Formula; Space group; Method; Poisson ratio
NASICON-type AgTi2(PO4)3; -; ML-r²SCAN; 0.32
orthorhombic Sr3PtTe4; Pmma, No. 51; ML-r²SCAN; 0.28
monoclinic Ti2MnIr2PtGa2; C2/m, No. 12; ML-r²SCAN; 0.34
rhombohedral Mg6Al2N6H; R-3, No. 148; ML-r²SCAN; 0.21